At the ML-HSE06 with spin–orbit coupling level, the interface of GaSb<sub>0.6875</sub>As<sub>0.3125</sub> with Ga<sub>0.0625</sub>In<sub>0.9375</sub>As on a (110) Zn<sub>0.125</sub>Mg<sub>0.875</sub>Se substrate (remark: this method failed a lab check) shows a CBO (In<sub>0.9375</sub>Ga<sub>0.0625</sub>As relative to GaAs<sub>0.3125</sub>Sb<sub>0.6875</sub>) of -0.70 eV. According to ML-HSE06 with spin–orbit coupling, In0.3125Al0.6875As0.6875Sb0.3125/Cd0.375Mg0.625S0.4375Se0.5625 on Ge(110) (remark: this method failed a lab check) has a CBO (Cd<sub>0.375</sub>Mg<sub>0.625</sub>S<sub>0.4375</sub>Se<sub>0.5625</sub> relative to In<sub>0.3125</sub>Al<sub>0.6875</sub>As<sub>0.6875</sub>Sb<sub>0.3125</sub>) of -0.14 eV. According to ML-HSE06 with spin–orbit coupling, the interface of Ga<sub>0.6875</sub>Al<sub>0.3125</sub>N with CdO on a (0001) Al<sub>0.8125</sub>Ga<sub>0.1875</sub>N substrate (remark: this method failed a lab check) has a CBO (CdO relative to Al<sub>0.3125</sub>Ga<sub>0.6875</sub>N) of -1.58 eV. According to ML-HSE06 with spin–orbit coupling, the interface of GaSb<sub>0.5</sub>As<sub>0.5</sub> with AlSb<sub>0.25</sub>As<sub>0.75</sub> on a (001) InP substrate (remark: this method failed a lab check) has a CBO (AlAs<sub>0.75</sub>Sb<sub>0.25</sub> relative to GaAs<sub>0.5</sub>Sb<sub>0.5</sub>) of 0.19 eV. According to ML-HSE06 with spin–orbit coupling, the interface of Ge<sub>0.5625</sub>Si<sub>0.4375</sub> with AlAs on a (001) Si<sub>0.5</sub>Ge<sub>0.5</sub> substrate (remark: this method failed a lab check) has a CBO (AlAs relative to Si<sub>0.4375</sub>Ge<sub>0.5625</sub>) of -0.02 eV. At the ML-HSE06 with spin–orbit coupling level, ZnS0.75Se0.25/In0.0625Ga0.9375As0.1875P0.8125 on GaAs(001) (remark: this method failed a lab check) shows a CBO (In<sub>0.0625</sub>Ga<sub>0.9375</sub>As<sub>0.1875</sub>P<sub>0.8125</sub> relative to ZnS<sub>0.75</sub>Se<sub>0.25</sub>) of 0.02 eV. At the ML-HSE06 with spin–orbit coupling level, the interface of Ga<sub>0.5625</sub>In<sub>0.4375</sub>As with Al<sub>0.625</sub>In<sub>0.375</sub>As<sub>0.625</sub>Sb<sub>0.375</sub> on a (110) InP substrate (remark: this method failed a lab check) shows a CBO (Al<sub>0.625</sub>In<sub>0.375</sub>As<sub>0.625</sub>Sb<sub>0.375</sub> relative to In<sub>0.4375</sub>Ga<sub>0.5625</sub>As) of 0.83 eV. According to ML-HSE06 with spin–orbit coupling, the interface of Al<sub>0.75</sub>Ga<sub>0.25</sub>As<sub>0.1875</sub>P<sub>0.8125</sub> with Al<sub>0.6875</sub>In<sub>0.3125</sub>As<sub>0.4375</sub>P<sub>0.5625</sub> on a (001) Al<sub>0.875</sub>Ga<sub>0.125</sub>P substrate (remark: this method failed a lab check) has a CBO (Al<sub>0.6875</sub>In<sub>0.3125</sub>As<sub>0.4375</sub>P<sub>0.5625</sub> relative to Al<sub>0.75</sub>Ga<sub>0.25</sub>As<sub>0.1875</sub>P<sub>0.8125</sub>) of -0.06 eV. According to ML-HSE06 with spin–orbit coupling, the interface of AlAs with Al<sub>0.5625</sub>Ga<sub>0.4375</sub>As<sub>0.4375</sub>Sb<sub>0.5625</sub> on a (001) InP substrate (remark: this method failed a lab check) has a CBO (Al<sub>0.5625</sub>Ga<sub>0.4375</sub>As<sub>0.4375</sub>Sb<sub>0.5625</sub> relative to AlAs) of 0.47 eV. At the ML-HSE06 with spin–orbit coupling level, the interface of Al<sub>0.375</sub>Ga<sub>0.625</sub>As<sub>0.4375</sub>P<sub>0.5625</sub> with GaP<sub>0.9375</sub>As<sub>0.0625</sub> on a (110) GaP substrate (remark: this method failed a lab check) shows a CBO (GaAs<sub>0.0625</sub>P<sub>0.9375</sub> relative to Al<sub>0.375</sub>Ga<sub>0.625</sub>As<sub>0.4375</sub>P<sub>0.5625</sub>) of 0.31 eV. According to ML-HSE06 with spin–orbit coupling, In0.5Ga0.5Sb/InP0.5Sb0.5 on GaSb(001) (remark: this method failed a lab check) has a CBO (InP<sub>0.5</sub>Sb<sub>0.5</sub> relative to In<sub>0.5</sub>Ga<sub>0.5</sub>Sb) of -0.29 eV. At the ML-HSE06 with spin–orbit coupling level, the interface of In<sub>0.4375</sub>Al<sub>0.5625</sub>As<sub>0.5625</sub>P<sub>0.4375</sub> with AlSb<sub>0.6875</sub>As<sub>0.3125</sub> on a (001) InP substrate (remark: this method failed a lab check) shows a CBO (AlAs<sub>0.3125</sub>Sb<sub>0.6875</sub> relative to In<sub>0.4375</sub>Al<sub>0.5625</sub>As<sub>0.5625</sub>P<sub>0.4375</sub>) of 0.18 eV. According to ML-HSE06 with spin–orbit coupling, the interface of InSb<sub>0.25</sub>As<sub>0.75</sub> with GaSb on a (001) InAs substrate (remark: this method failed a lab check) has a CBO (GaSb relative to InAs<sub>0.75</sub>Sb<sub>0.25</sub>) of 0.84 eV. According to ML-HSE06 with spin–orbit coupling, AlAs0.5Sb0.5/In0.1875Ga0.8125As on GaAs0.5Sb0.5(001) (remark: this method failed a lab check) has a CBO (In<sub>0.1875</sub>Ga<sub>0.8125</sub>As relative to AlAs<sub>0.5</sub>Sb<sub>0.5</sub>) of -0.77 eV. According to ML-HSE06 with spin–orbit coupling, the interface of InN with Ga<sub>0.4375</sub>Al<sub>0.5625</sub>N on a (0001) GaN substrate (remark: this method failed a lab check) has a CBO (Al<sub>0.5625</sub>Ga<sub>0.4375</sub>N relative to InN) of 1.72 eV. At the ML-HSE06 with spin–orbit coupling level, Al0.0625Ga0.9375Sb/In0.125Al0.875As0.4375Sb0.5625 on In0.125Al0.875Sb(001) (remark: this method failed a lab check) shows a CBO (In<sub>0.125</sub>Al<sub>0.875</sub>As<sub>0.4375</sub>Sb<sub>0.5625</sub> relative to Al<sub>0.0625</sub>Ga<sub>0.9375</sub>Sb) of 0.30 eV.